Machine-learning estimates, not calculations

ML-predicted r2SCAN+rVV10 gives a film of YbPd(110) on TiO(001) a work of separation of 1.92 J/m².
ML-predicted r2SCAN+rVV10 gives Nb(110) deposited on Ta-terminated tungsten carbide-type TaN(10−11) (remark: this method has passed no lab check, and failed one on pairs that react) a work of separation of 4.58 J/m².
ML-predicted r2SCAN+rVV10 gives a film of MgAu(100) on Ru(10-10) a work of separation of 3.25 J/m².
ML-predicted r2SCAN+rVV10 gives a film of YZn(100) on MgAl2O4(100) (remark: this method failed a lab check: work of separation) a work of separation of 2.5 J/m².
ML-predicted r2SCAN+rVV10 predicts that a film of CaMg2As2(10-11) on PrNbO4(22-1) has a work of separation of 0.84 J/m².
ML-predicted r2SCAN+rVV10 gives a film of AgCu2PS4(010) on CaCN2(11-20) a work of separation of 0.49 J/m².
ML-predicted r2SCAN+rVV10 gives a film of RuGa2(111) on Li2PdO2(001) a work of separation of 1.25 J/m².
ML-predicted r2SCAN+rVV10 gives a film of bcc W(100) on BAs(100) (remark: this method failed a lab check: work of separation) a work of separation of 4.34 J/m².
ML-predicted r2SCAN+rVV10 gives Fm-3m K2Te(111) on Fdd2 PtF4(110) a work of separation of 1.49 J/m².
ML-predicted r2SCAN+rVV10 gives I4/mmm Bi2O2Se(112) on Pmc21 InGaN2(010) [wurtzite (10-10)] a work of separation of 1.77 J/m².
ML-predicted r2SCAN+rVV10 predicts that R-3m NaScO2(0001) on P-3m1 Cs2PtC2(11-20) has a work of separation of 0.67 J/m².
ML-predicted r2SCAN+rVV10 gives a film of Tc(0001) on DyH2(111) a work of separation of 2.8 J/m².
ML-predicted r2SCAN+rVV10 predicts that a film of Mo3Si(110) on Al(110) has a work of separation of 4.7 J/m².
ML-predicted r2SCAN+rVV10 gives Im-3m Fe(110) on Pnma SrCaGe(100) (remark: this method failed a lab check: work of separation) a work of separation of 1.18 J/m².
ML-predicted r2SCAN+rVV10 predicts that a film of Ti3SiC2(0001) on Ti3O(0001) has a work of separation of 5.65 J/m².
ML-predicted r2SCAN+rVV10 gives Pnma ThS2(001) on I41/amd YVO4(100) a work of separation of 0.69 J/m².
ML-predicted r2SCAN+rVV10 gives a film of Sc3InN(100) on Cu3Sn(021) a work of separation of 2.5 J/m².
ML-predicted r2SCAN+rVV10 gives a film of TlInSe2(110) on LaSeF(10-12) a work of separation of 0.87 J/m².
ML-predicted r2SCAN+rVV10 predicts that Fm-3m NbC(100) on Cmcm NiB(010) has a work of separation of 2.32 J/m².
ML-predicted r2SCAN+rVV10 gives a film of LaH2(111) on Mg3Sb2(0001) (remark: this method failed a lab check: work of separation) a work of separation of 1.22 J/m².
ML-predicted r2SCAN+rVV10 predicts that a film of Ta2Ni(110) on Co2B(110) has a work of separation of 5.4 J/m².
ML-predicted r2SCAN+rVV10 gives a film of KH(100) on Sm2O2Te(101) a work of separation of 0.55 J/m².
ML-predicted r2SCAN+rVV10 predicts that a film of Ti8Se3(001) on Co2FeAl(110) has a work of separation of 3.47 J/m².
ML-predicted r2SCAN+rVV10 gives a film of AlB2-type YSi2(10-11) on LaOF(101) (remark: this method failed a lab check: work of separation) a work of separation of 0.79 J/m².
ML-predicted r2SCAN+rVV10 predicts that a film of Co2FeAl(110) on NaF(100) (remark: this method failed a lab check: work of separation) has a work of separation of 0.39 J/m².
ML-predicted r2SCAN+rVV10 gives Mo(110) deposited on C54-type TiSi2(001) (remark: this method has passed no lab check, and failed one on pairs that react) a work of separation of 4.49 J/m².
ML-predicted r2SCAN+rVV10 gives R-3m BaTiF6(11-20) on I41/amd TbVO4(100) a work of separation of 0.5 J/m².
ML-predicted r2SCAN+rVV10 predicts that Fm-3m Co2FeSi(100) on P63/mmc Nb4AlC3(0001) has a work of separation of 5.07 J/m².
ML-predicted r2SCAN+rVV10 predicts that a film of Ta5Ge3(110) on NiSi(111) has a work of separation of 4.02 J/m².
ML-predicted r2SCAN+rVV10 gives a film of bcc W(110) on BaTiF6(11-20) (remark: this method failed a lab check: work of separation) a work of separation of 0.52 J/m².
ML-predicted r2SCAN+rVV10 predicts that CuZn(110) deposited on C49-type TiSi2(111) (remark: this method has passed no lab check, and failed one on pairs that react) has a work of separation of 2.31 J/m².
ML-predicted r2SCAN+rVV10 gives Fm-3m GeTe(110) on R-3 CaSnF6(01-12) a work of separation of 0.35 J/m².